Estimates for ideal, clean interfaces

Task: estimate the ML-estimated r2SCAN+rVV10 result for fcc Cu (111) grown on tetragonal Zr2Ni (110).
Answer: interface separation energy 3.46 J m-2

Q: What does ML-estimated r2SCAN+rVV10 give for FeB-type ZrGe (110) grown on cubic RbCaF3 (110) (remark: this method failed a lab check: work of separation)?
A: The interface separation energy is 1.1 J m-2.

Task: estimate the ML-estimated r2SCAN+rVV10 result for cubic AcH2 (110) grown on cubic NbRuSb (110) (remark: this method failed a lab check: work of separation).
Answer: interface separation energy 2.59 J m-2

Task: estimate the ML-estimated r2SCAN+rVV10 result for hexagonal Zn (0001) grown on rhombohedral La4Ti3O12 (0001) (remark: this method failed a lab check: work of separation).
Answer: interface separation energy 0.71 J m-2

Q: What does ML-estimated r2SCAN+rVV10 give for tetragonal ZrH2 (101) grown on tetragonal Nb5Si3 (101)?
A: The interface separation energy is 2.62 J m-2.

Task: estimate the ML-estimated r2SCAN+rVV10 result for orthorhombic K2Se3 (110) grown on rhombohedral GeSb2Te4 (0001).
Answer: interface separation energy 0.25 J m-2

Q: What does ML-estimated r2SCAN+rVV10 give for Na (110) bonded to B-terminated MgB2 (0001) (remark: this method has passed no lab check, and failed one on pairs that react)?
A: The work of interfacial separation per unit area is 2.22 J m-2.

Task: estimate the ML-estimated r2SCAN+rVV10 result for I4/mcm Mo5Si3(110) on R-3m RbLaSe2(10-14) (remark: this method failed a lab check: work of separation).
Answer: interface separation energy 1.05 J m-2

Task: estimate the ML-estimated r2SCAN+rVV10 result for fcc Pt (111) grown on monoclinic TiS3 (101) (remark: this method failed a lab check: work of separation).
Answer: interface separation energy 1.57 J m-2

Task: estimate the ML-estimated r2SCAN+rVV10 result for Fd-3m LiZn(111) on P-31m InSiTe3(0001) (remark: this method failed a lab check: work of separation).
Answer: interface separation energy 1.07 J m-2

Q: What does ML-estimated r2SCAN+rVV10 give for rhombohedral BaGeF6 (01-12) grown on cubic Rb2SnCl6 (110)?
A: The interface separation energy is 0.31 J m-2.

Task: estimate the ML-estimated r2SCAN+rVV10 result for Fd-3m ScNi2(111) on C2/c CaAl4O7(110) (remark: this method failed a lab check: work of separation).
Answer: interface separation energy 2.2 J m-2